Sc3SiC (P4/mbm); ML-r2SCAN; shear modulus G: 86 GPa
amorphous Ga21Ge14S65; ML-r2SCAN+D3 (remark: a learned potential made the glass); per-atom formation energy: -0.47 eV/atom
neodymium palladium silicide (NdPd2Si) (No. 62), (101) surface; ML-r2SCAN; surface energy per unit area: 1.20 J m-2
La-W-Ta compound LaW7Ta24 (No. 225); ML-r2SCAN; bulk elastic modulus: 213 GPa
wurtz-stannite Cu2MgSiS4, neutral Cu vacancy defect, μ_Cu at the Cu-rich limit; ML-r2SCAN; defect formation energy: 0.57 eV
amorphous Ge43Sn6Te29Se22; ML-r2SCAN+rVV10 (remark: a learned potential made the glass); mass density: 5.32 g/cm3
Fe-Ir compound FeIr (No. 221), iridium–iron anti-site defect pair, charge: 0; ML-r2SCAN; total energy change on exchanging the positions of two nearby atoms: 1.05 eV
Na2CSi2O7 (No. 2), C-on-Si antisite defect; ML-DD-RSH-CAM (remark: further charges may be stable); ε(+/0) − Ev: 3.24 eV
fcc Al(110) contact on tetragonal LaCuOSe(102); ML-r2SCAN+rVV10 with HSE06 band edges (remark: this method failed a lab check); n-SBH: 1.36 eV
Cu9Si2Rh (No. 62), neutral Cu vacancy defect, μ_Cu at the Cu-rich limit; ML-r2SCAN; defect formation energy: 0.63 eV
Li6Mg4Sn3Hg3Te14S2 (No. 143); ML-HSE06; predicted band-gap energy: 1.69 eV
Zr9Be8PbSi8Bi (P3m1); ML-r2SCAN; bulk elastic modulus: 120 GPa
bilayer Bi2Te2S; ML-r2SCAN+rVV10 (remark: this method failed a lab check); reversible work of separation per unit interface area: 0.289 J m-2
sodium lanthanum yttrium sulfide (Na2LaYS4) (No. 10), (203) surface, from the bulk band edges; ML-HSE06; ionisation energy: 5.70 eV
ZnScGaTiS6 (P-1); ML-r2SCAN (remark: without LO-TO splitting); top zone-centre optical mode: 392 1/cm
cubic AlP(110)/cubic C(100); ML-r2SCAN+rVV10 with HSE06 band edges; valence band lineup (AlP measured from C): -0.70 eV
triclinic In4Sn3O12(001) with a hexagonal InN(10-10) overlayer, fit 2; ML-r2SCAN+rVV10 (remark: this method failed a lab check); work of separation (WoS): 1.72 J m-2
Ca6ZrAl2Cd3O14 (No. 4), (001) surface; an ML model of the study of adsorption in HSE06+D4 (starting from r2SCAN's structures); energy change on hydrogen adsorption using the HSE06 hybrid functional with Grimme's D4 dispersion: -0.09 eV
magnesium gallium selenide (MgGa2Se4) (No. 121); ML-r2SCAN; electron effective mass: 0.181 m_0
NbO(BO3) (P-1); ML-r2SCAN+rVV10; heat of formation: -2.75 eV/atom
BeGe7S8 (Fm-3m); ML-r2SCAN+rVV10; heat of formation: -0.22 eV/atom
Y-Ir-Cu-Sn compound YIrCuSn2 (No. 119); ML-r2SCAN; bulk elastic modulus: 109 GPa
amorphous Si86La14 oxynitride with 17% N; ML-HSE06 (remark: a learned potential made the glass); predicted band gap including tail states: 4.76 eV
amorphous Ti0.59Zn0.41O1.59; ML-r2SCAN+rVV10 (remark: a learned potential made the glass); elastic modulus: 111 GPa
amorphous silicon zirconium oxynitride (Si0.6Zr0.4O0.724N0.85); ML-r2SCAN+rVV10 (remark: a learned potential made the glass); energy of formation ΔEf: -2.13 eV/atom
Nb11Sn3Te16Mo2 (No. 147); ML-r2SCAN (remark: without LO-TO splitting); top zone-centre optical mode: 267 1/cm
K4ReO4N (I4); ML-r2SCAN; predicted band-gap energy: 3.06 eV
Bi6Sb6PtO20 (No. 113); ML-r2SCAN; bulk elastic modulus: 56 GPa
β-In0.5Al0.5GaO3/β-AlGa0.5In0.5O3 interface (substrate: β-In0.5Ga1.5O3(010)); an ML model of a dielectric-dependent hybrid with spin–orbit coupling (remark: this method failed a lab check); conduction band lineup (β-AlIn0.5Ga0.5O3 measured from β-Al0.5In0.5GaO3): 0.15 eV
Fm-3m Na2O(111) on P-3m1 La2O2S(0001); ML-r2SCAN+rVV10 with HSE06 band edges; valence band lineup (Na2O measured from La2O2S): 0.26 eV
cesium aluminum oxide (Cs3AlO3) (No. 14); ML-r2SCAN; mh*: 14.9 m_0
hexagonal GaN(11-20)/orthorhombic Y3TaO7(010), fit 2; ML-r2SCAN+rVV10 with HSE06 band edges; valence band lineup (GaN measured from Y3TaO7): 0.29 eV